Estimates, from a fitted model

# ML-estimated lattice constant a [Å]; ML-estimated Debye characteristic temperature [K]; ML-estimated incompressibility [GPa]; ML-estimated atomic volume [Å^3]
cubic KAlH$_8$N$_2$F$_6$ (Fm$\bar{3}$m), 7.89, 419, 30, 9.0
ZrP1.04S0.96 (P4/nmm), 3.728, 437, 120, 17.4
Ba3AlB3O9 (R-3), 9.84, 368, 80, 13.4
tetragonal Zn$_{11}$B$_{1.6}$O$_{6.4}$Rh$_{18}$ (P4/mbm), 7.81, 347, 200, 12.5
cubic Ca$_3$FeC (Pm$\bar{3}$m), 5.631, 337, 45, 25
tetragonal Rb$_2$CdF$_4$ (I4/mmm), 4.454, 254, 39, 19.1
hexagonal ZrNbO$_4$ (P6/mmm), 5.719, 548, 200, 11.7
Y2CdTe4 (Fd-3m), 12.09, 171, 46, 34
hexagonal Cs$_3$Nd$_2$I$_9$ (P6$_3$/mmc), 8.70, 106, 12, 47
InBr3O9 (R-3), 8.94, 229, 25, 15.4
tetragonal Cd$_{0.98}$Mn$_{0.02}$GeAs$_2$ (I$\bar{4}$2d), 5.987, 243, 70, 25
tetragonal FeBr (P4$_2$/ncm), 3.860, 163, 21, 23
rhombohedral SrSnF$_6$ (R$\bar{3}$), 6.46, 212, 10, 17.2
rhombohedral Li$_3$Cd$_2$ (R$\bar{3}$m), 5.272, 242, 30, 19.1
cubic Cu$_{0.9}$Fe$_{2.1}$AlS$_4$ (F$\bar{4}$3m), 5.788, 309, 76, 19.0
cubic ScFeCu$_2$ (Fm$\bar{3}$m), 5.960, 352, 110, 14.1
cubic ZrCu$_{0.99}$Fe$_{0.01}$ (Pm$\bar{3}$m), 3.335, 262, 110, 17.4
cubic Zr$_{3.3}$Sn$_{0.7}$ (Pm$\bar{3}$n), 5.704, 261, 100, 22
cubic NdOs$_4$Ge$_{12}$ (Im$\bar{3}$), 8.28, 331, 150, 17.3
RbAlS2 (R-3c), 9.80, 213, 23, 27
hexagonal V$_3$AuH$_3$O$_3$F$_3$ (P6$_3$/m), 5.396, 331, 72, 10.4
rhombohedral Co$_8$P$_{41}$ (R$\bar{3}$), 8.31, 611, 120, 15.1
RbPtCl6 (R-3), 9.42, 153, 15, 26
tetragonal Si$_2$Ni$_2$Mn (I4/mmm), 3.974, 456, 160, 12.2